Approximate values from a learned model for materials that may not exist:

| Compound | Functional | Shortest nearest-neighbor distance across the interface [Å] |
|---|---|---|
| cubic Si(110)/tetragonal CuGaSe2(101) interface | ML-r2SCAN+rVV10 | 2.25 |
| hexagonal NiSb(10-10)/tetragonal CuInSe2(103) interface | ML-r2SCAN+rVV10 | 2.52 |